These calculated values have been blurred a little, so none is exact.

Approximate r²SCAN+rVV10 with HSE06 band edges puts the valence band offset Ev(MgTe) − Ev(AlNbO4) for a hexagonal magnesium telluride (11-20)/monoclinic aluminum niobate (20-1) junction at 1.3 eV.
Density functional theory with approximate DFT-r2SCAN puts the unrelaxed work of separation for zirconia with a Zn3Al overlayer (remark: a learned potential made the glass) at about 1.21 J m-2.
The value we adopt for the approximate r²SCAN (VASP, relaxed, force limit: 0.01) segregation energy relative to the bulk of sample 11 of Si0.5Ge0.5 contacted by amorphous Ti0.50(Si,Ge)0.50 with the Si atom at site 2 of plane 2 (adjacent to 3 Ge and 1 Si) replaced by P is about -0.4 eV.
When the Si/Si0.75Ge0.25(001) heterostructure with Se replacing an interfacial Ge or Si atom (1.66 x 10^14 cm^-2) (remark: the alloy is an ordered stand-in) is treated with approximate DFT-HSE06, the energy change on moving the impurity from bulk silicon to the interface is -0.1 eV.
With approximate DFT-HSE06, the complex binding energy for neutral defects (energy released on pairing) for a lanthanum–tantalum defect pair (La_Zr–Ta_Zr) in m-zirconium dioxide is about 3.78 eV.
According to approximate PBE0, the complex binding energy for (Si_Zr-H_i)[-] formed from Si_Zr[0] + H_i[-] (energy released on pairing) for a silicon–hydrogen defect pair (Si_Zr–H_i) in m-zirconium dioxide equals about 1.3 eV.
